Predictions of a model fitted to DFT for possibly hypothetical materials (not first-principles results).

formula; theory; remark; E [GPa]
non-crystalline In-Ga-Bi-O (cation ratio In:Ga:Bi = 64:21:15); ML-r2SCAN+rVV10; a learned potential made the glass; 93
non-crystalline tantalum tungsten titanium bismuth oxide (W/(Ta+W+Ti+Bi) = 0.16, Ti/(Ta+W+Ti+Bi) = 0.14, Bi/(Ta+W+Ti+Bi) = 0.11); ML-r2SCAN+rVV10; a learned potential made the glass; 75
amorphous C49W21Sn15Ge15 oxide; ML-r2SCAN+rVV10; a learned potential made the glass; 39.9
non-crystalline silicon aluminum zirconium oxide (Al/(Si+Al+Zr) = 0.35, Zr/(Si+Al+Zr) = 0.05); ML-r2SCAN+rVV10; a learned potential made the glass; 81
non-crystalline TiScON (20.5 at.% Ti, 19.7 at.% Sc, 38.9 at.% O and 21 at.% N); ML-r2SCAN+rVV10; a learned potential made the glass; 150
non-crystalline W-B-N (27 at.% B and 12 at.% N, balance W); ML-r2SCAN; "a learned potential made the glass; the modulus is about 15% above a fully relaxed glass's"; 277
amorphous Hf82Sc15Si3 oxide; ML-r2SCAN+rVV10; a learned potential made the glass; 147
non-crystalline Si-N-O (45 at.% N and 7 at.% O, balance Si, mass density 2.637 g cm⁻³); ML-r2SCAN+rVV10; a learned potential made the glass; 188
amorphous Sn43Si38W19 oxide; ML-r2SCAN+rVV10; a learned potential made the glass; 68
non-crystalline Si-Mo-H (35 at.% Mo and 29 at.% H, balance Si, mass density 2.100 g cm⁻³); ML-r2SCAN+rVV10; a learned potential made the glass; 145
non-crystalline Ti-Te-O (cation ratio Ti:Te = 52:48); ML-r2SCAN+rVV10; a learned potential made the glass; 67
non-crystalline HZO (Hf:Zr = 80:20); ML-r2SCAN+rVV10; a learned potential made the glass; 149
non-crystalline tin aluminum oxide (Al/(Sn+Al) = 0.29); ML-r2SCAN+rVV10; a learned potential made the glass; 142
amorphous Al69B19Ta12; ML-r2SCAN; "a learned potential made the glass; the modulus is about 15% above a fully relaxed glass's"; 128
non-crystalline silicon sodium phosphorus barium oxide (Na/(Si+Na+P+Ba) = 0.18, P/(Si+Na+P+Ba) = 0.07, Ba/(Si+Na+P+Ba) = 0.04); ML-r2SCAN+rVV10; a learned potential made the glass; 53
amorphous As34Si9Se57; ML-r2SCAN+rVV10; a learned potential made the glass; 14.2
non-crystalline tungsten silicon hafnium oxide (Si/(W+Si+Hf) = 0.38, Hf/(W+Si+Hf) = 0.18); ML-r2SCAN+rVV10; a learned potential made the glass; 47.4
a-Fe-W-Mg (18 at.% W and 9 at.% Mg, balance Fe); ML-r2SCAN; "a learned potential made the glass; the modulus is about 15% above a fully relaxed glass's"; 140
non-crystalline aluminum titanium silicon oxide (Ti/(Al+Ti+Si) = 0.35, Si/(Al+Ti+Si) = 0.09); ML-r2SCAN+rVV10; a learned potential made the glass; 135
amorphous Ti50Nb35Si10W5 oxide; ML-r2SCAN+rVV10; a learned potential made the glass; 85
amorphous Ge16Se63As21; ML-r2SCAN+rVV10; a learned potential made the glass; 14.3
a-Co-Hf-W-Ti (24 at.% Hf, 9 at.% W and 6 at.% Ti, balance Co); ML-r2SCAN; "a learned potential made the glass; the modulus is about 15% above a fully relaxed glass's"; 137
non-crystalline Te-Sb-Na (23 at.% Sb and 18 at.% Na, balance Te); ML-r2SCAN+rVV10; a learned potential made the glass; 21.3
non-crystalline Se-Ge-In (31 at.% Ge and 19 at.% In, balance Se); ML-r2SCAN+rVV10; a learned potential made the glass; 33.9